Estimates for ideal, clean interfaces

compound & theory & remark & work of separation [J/m2] \\
\hline
Pnma SrCaGe(001) on P3121 GeO2(10-10) & estimated r²SCAN+rVV10 & - & 2.79 \\
WC (11$\bar{2}$0) [P$\bar{6}$m2]/Bi$_2$GeTe$_4$ (0001) [R$\bar{3}$m] interface & estimated r²SCAN+rVV10 & this method failed a lab check: work of separation & 1.26 \\